These calculated values have been blurred a little, so none is exact.

Applied to a defect pair of a N-on-S substitution and an O-on-S substitution in 2H-WS2 (remark: N_S–O_S(0) has its parts in two layers), approximate HSE gives the binding energy (positive if they attract) (between neutral defects) as -0.23 eV.
Here the binding energy (positive if they attract) (between neutral defects) for a defect pair of a Si-on-Ga substitution and H in an interstitial position in zinc-blende GaP is given by approximate HSE as 2.61 eV.
Approximate HSE binding energy (positive if they attract) (between neutral defects) for a defect pair of C on the Si site and Si on the C site in 4H-SiC: about 2.18 eV.
Here the binding energy (positive if they attract) (between neutral defects) for Al on Zr's site next to Ti on Hf's site in HfZrO4 (Pc, an ordered alloy) is given by approximate HSE as -0.1 eV.
The table lists the approximate HSE binding energy (positive if they attract) (between neutral defects) for a defect pair of a Cl-on-O substitution and a Si-on-Zr substitution in m-ZrO2 as 1.51 eV.
For Be on B's site next to interstitial H in BN (F-43m), approximate HSE gives the binding energy (positive if they attract) (between neutral defects) as 5.94 eV.
